Estimated by a model fitted to DFT

formula, functional, remark, result
W5Si3(101)/MgTi2O5(001) interface, ML-estimated r²SCAN+rVV10, this method failed a lab check: work of separation, ideal work of separation (W_sep) 1.97 J/m^2
NaI(100)/SrTe(100) interface, ML-estimated r²SCAN+rVV10, -, ideal work of separation (W_sep) 0.57 J/m^2
Sb(0001)/BaO(001) (rock salt type), ML-estimated r²SCAN+rVV10, this method failed a lab check: a work of adhesion's change between two substrates, separation work 0.37 J/m^2
YIr2(100)/Hf5Te4(110) interface, ML-estimated r²SCAN+rVV10, -, ideal work of separation (W_sep) 2.41 J/m^2
Ti3O(0001)/AlB2(0001) interface, ML-estimated r²SCAN+rVV10, -, ideal work of separation (W_sep) 7.23 J/m^2
PrB6(111)/ScAl3N4(010) [wurtzite (11-20)] interface, ML-estimated r²SCAN+rVV10, this method failed a lab check: work of separation, ideal work of separation (W_sep) 1.65 J/m^2
Ti(0001)/LaGaO3(120) (orthorhombic perovskite type), ML-estimated r²SCAN+rVV10, this method failed a lab check: a work of adhesion's change between two substrates, separation work 3.28 J/m^2
LaMg(110)/MgTiO3(01-12) interface, ML-estimated r²SCAN+rVV10, this method failed a lab check: work of separation, ideal work of separation (W_sep) 1.58 J/m^2
TaS2(0001)/ThRh3(100) interface, ML-estimated r²SCAN+rVV10, -, ideal work of separation (W_sep) 2.65 J/m^2
P-6m2 ZrTe(10-11) on I4/mmm La2BiO2(103), ML-estimated r²SCAN+rVV10, -, ideal work of separation (W_sep) 1.63 J/m^2
La2BiO2(103)/Al(110) interface, ML-estimated r²SCAN+rVV10, -, ideal work of separation (W_sep) 1.27 J/m^2
Mo2B(001)/WSi2(110) interface, ML-estimated r²SCAN+rVV10, -, ideal work of separation (W_sep) 4.91 J/m^2